A fitted model's guesses for materials that may not exist (not first-principles results)

Ru3 Ti4 V1 (I4/mmm, no. 139) by ML-r²SCAN → volume 14.6 Å³ per atom
F6 Ga1 In1 Zr1 (C2, no. 5) by ML-r²SCAN → volume 20.2 Å³ per atom
H2 Na1 O4 V1 (Pna2$_1$, no. 33) by ML-r²SCAN → volume 11.3 Å³ per atom
Ag1 Cs1 S4 Sc2 (Cmcm, no. 63) by ML-r²SCAN → volume 22.9 Å³ per atom
Ge2 Ni3 P6 Rh1 Zn4 (P3m1, no. 156) by ML-r²SCAN → volume 15.2 Å³ per atom
Ti2Ni2Mg2ZnAl (P-4m2) by ML-r²SCAN → volume 14.5 Å³ per atom
Ag1 In7 Mg7 P1 (Pmmn, no. 59) by ML-r²SCAN → volume 22.6 Å³ per atom
Nd3 P2 Te1 (P$\bar{3}$m1, no. 164) by ML-r²SCAN → volume 27.7 Å³ per atom